Estimates, from a fitted model

ML-estimated elastic constant C12 [GPa]
Re₅SiB₂ | 228
Na₀.₀₁Ti₀.₉₉O₂ | 167
Ca2Al3Ni | 38.7
Na9Si2H3Pd2Se9 | 20.2
Li0.1Mg0.9 | 19.4
NiAg | 99
BaMo₃Se₃S₄ | 35.8
Al1.84Fe0.16O3 | 171